Crystal	Space group	System	Method	Result
Mg₈GeO₆	Cmmm, No. 65	for T = 300 K	ML-r²SCAN	isotopically pure lattice thermal conductivity 9.7 W/(m K)
K2Li2SiO4	P-1	at 300 K	ML-r²SCAN	isotopically pure lattice thermal conductivity 1.68 W/(m K)
Mg₂Sn₂As₃P	C2, No. 5	for T = 300 K	ML-r2SCAN+rVV10	isotopically pure lattice thermal conductivity 12.6 W/(m K)
YMn₃Al₂In₃Ga₃O₁₈	P1, No. 1	for T = 300 K	ML-r²SCAN	isotopically pure lattice thermal conductivity 5.0 W/(m K)
Bi₃Cu₉Cd₃TeS₁₃	R3, No. 146	temperature: 300	ML-r²SCAN	mean lattice thermal conductivity with one isotope of each element at 300 K by the Boltzmann equation in r2SCAN 1.19 W/(m K)
CsRaAs	P6₃/mmc, No. 194	-	ML-r2SCAN+rVV10	mean lattice thermal conductivity with one isotope of each element at 300 K by the Boltzmann equation in r2SCAN 0.84 W/(m K)
SrMg₈Hg₇S₁₆	Pmc2₁, No. 26	-	ML-r2SCAN+rVV10	mean lattice thermal conductivity with one isotope of each element at 300 K by the Boltzmann equation in r2SCAN 0.84 W/(m K)
cobalt phosphorus trisulfide	C2/m, No. 12	for T = 300 K	ML-r2SCAN+rVV10	isotopically pure lattice thermal conductivity 8.3 W/(m K)
MgMnGe2O6	C2/c	at 300 K	ML-r2SCAN+U	isotopically pure lattice thermal conductivity 7.7 W/(m K)
Zr₂Ti₂SiO₁₀	P1, No. 1	for T = 300 K	ML-r²SCAN	isotopically pure lattice thermal conductivity 3.9 W/(m K)
MnAu3Ga2Al2Te8	P2	-	ML-r2SCAN+rVV10	mean lattice thermal conductivity with one isotope of each element at 300 K by the Boltzmann equation in r2SCAN 0.59 W/(m K)
Y2VSb6Se13	P21/c	at 300 K	ML-r²SCAN	isotopically pure lattice thermal conductivity 0.82 W/(m K)